At the ML-r²SCAN+rVV10 level, Hf0.58Y0.18Si0.16La0.08O1.87 glass (remark: a learned potential made the glass) shows a per-atom formation energy of -3.7 eV per atom.

At the ML-PBEsol+U level, Ti2TaO6 (space group P42/mnm) shows an ε(0) of 72.

According to ML-r²SCAN+rVV10, a (203) slab of ordered CdTe0.5Se0.5 (space group P-4m2) has a VBM depth below vacuum of 5.7 eV.

According to ML-r2SCAN meta-GGA, a (112) slab of TbI2Ge2 (space group I4/mmm) has a surface energy of 0.1 J m-2.

At the ML-r²SCAN+rVV10 with HSE06 band edges level, a Cd(10-10) contact to ML WS2 (remark: this method failed a lab check) shows an n-SBH of 0.5 eV.

According to ML-r²SCAN with hybrid band edges, the Lu0.9Al0.1O1.5–4H-SiC interface (remark: a learned potential made the glass; this method failed a lab check) has a conduction-edge offset (Lu0.9Al0.1O1.5 relative to 4H-SiC) of 0.1 eV.

According to ML-HSE06 hybrid DFT, the point defect As(Se) in Ba2P2Se6 (space group P21/c) (remark: further charges may be stable) has a (0/−1) CTL above the VBM of 1.4 eV.

According to ML-HSE06 hybrid DFT, the point defect Va(Al) in AgBe2AlO4 (space group I-42m) (remark: further charges may be stable) has a (+1/0) CTL above the VBM of 0.7 eV.

According to ML-DFT-LDA, NiPd2Te2 (space group P63/mmc) has a K_0 of 136 GPa.

At the ML-r²SCAN with HSE06 band edges level, Pd3Pb on diamond(111) (remark: this method failed a lab check) shows an n-SBH of 4.0 eV.

According to ML-r²SCAN+rVV10, Co(0001) on HfO2(001) (tetragonal zirconia structure) (remark: this method failed a lab check) has an ideal work of separation (W_sep) of 1.3 J m-2.

At the ML-RPBE level, the (0001) surface of MgAg (space group R-3m) shows a DFT-RPBE OH adsorption energy of -1.3 eV.

At the ML-r²SCAN+U level, KNiO2 (space group C2/m) shows a K_0 of 58 GPa.

According to ML-r2SCAN meta-GGA, MgGa9SnPd16 (space group C2/m) has a K_0 of 151 GPa.

According to ML-RPBE, the (110) surface of Cu2ZrIr (space group Fm-3m) has a RPBE ΔE_ads(*H) of -0.6 eV.

At the ML-r2SCAN meta-GGA level, V2Fe2Cu3Ni (space group P4/mmm) shows an estimated electronic band gap of 0.0 eV.

At the ML-r²SCAN+rVV10 level, Y8GeP3Te4 (space group R-3m) shows a ħω_p of 3.6 eV.

At the ML-r2SCAN meta-GGA level, SrZr2Pt2MgSb4 (space group Cc) shows an estimated electronic band gap of 0.6 eV.

According to ML-r²SCAN+U, Ba5Ru2O9Cl2 (space group P-1) has an estimated electronic band gap of 1.3 eV.

At the ML-HSE06 on a learned potential's paths level, interstitial oxygen diffusion in Ba9Lu2Sc4O18 (space group P21) (ion charge: -2, path: the easiest) shows a diffusion barrier of 1.1 eV.

According to ML-r2SCAN meta-GGA, WRuOs6 (space group P-6m2) has a ħω_p of 6.2 eV.

At the ML-r2SCAN meta-GGA level, ZnIn2O4 (space group Fd-3m) shows a m_h* of 3.0 m_0.

At the ML-HSE06 hybrid DFT level, KCrI4 (space group C2/c) shows an estimated electronic band gap of 1.7 eV.

According to ML-r2SCAN meta-GGA, the neutral point defect Va(La) in LaSc5N6 (space group C2/m) (La-rich regime) has a ΔE_f of 5.4 eV.